Rb2SnCl6(111) [Fm-3m] with a Co(111) [Fm-3m] overlayer was studied in ML-r2SCAN+rVV10 (remark: this method failed a lab check), where its work of separation W_sep equals 0.7 J m-2.